Rough figures, taken from calculations and perturbed at random.

The grain boundary segregation free energy obtained with approximate DFT-r2SCAN for molybdenum containing dissolved gold at 750 kelvin is -1.3 eV.
As for aluminum containing dissolved yttrium at 600 kelvin, the grain boundary segregation free energy with approximate DFT-r2SCAN comes out at about -0.69 eV.
The approximate DFT-r2SCAN data give the grain boundary segregation free energy for Br in Al at 550 K as -1.6 eV.
In the case of tungsten containing dissolved boron at 600 kelvin, the grain boundary segregation free energy from approximate DFT-r2SCAN is about -3.77 eV.
The approximate DFT-r2SCAN result for the grain boundary segregation free energy of rhodium containing dissolved scandium at 450 kelvin is -0.52 eV.
This section concerns O in Ru at 400 K, whose grain boundary segregation free energy in approximate DFT-r2SCAN is about -1.65 eV.
With the approximate DFT-r2SCAN functional, the grain boundary segregation free energy for titanium containing dissolved silicon at 400 kelvin works out to about -0.20 eV.
We report the approximate DFT-r2SCAN grain boundary segregation free energy for silver containing dissolved sodium at 500 kelvin as about -0.37 eV.
Evaluating the grain boundary segregation free energy for B-doped hcp-Co at 500 K with approximate DFT-r2SCAN gives about -0.72 eV.
Density functional theory with approximate DFT-r2SCAN puts the grain boundary segregation free energy for titanium containing dissolved lanthanum at 900 kelvin at about -0.24 eV.
Approximate DFT-r2SCAN grain boundary segregation free energy for Ti in Mo at 550 K: about 0.08 eV.
Modelling molybdenum containing dissolved silicon at 600 kelvin with approximate DFT-r2SCAN, one finds that the grain boundary segregation free energy is -1.3 eV.
At the approximate DFT-r2SCAN level, the grain boundary segregation free energy for Ir in Pd at 400 K is about -0.19 eV.
[approximate DFT-r2SCAN] The grain boundary segregation free energy for gold containing dissolved bismuth at 750 kelvin is -0.5 eV.
In the case of gold containing dissolved potassium at 650 kelvin, the grain boundary segregation free energy from approximate DFT-r2SCAN is about -0.97 eV.
With the approximate DFT-r2SCAN functional, the grain boundary segregation free energy for Ti in hcp Co at 600 K works out to about -0.3 eV.
According to approximate DFT-r2SCAN, the grain boundary segregation free energy for aluminum containing dissolved fluorine at 800 kelvin equals -0.7 eV.
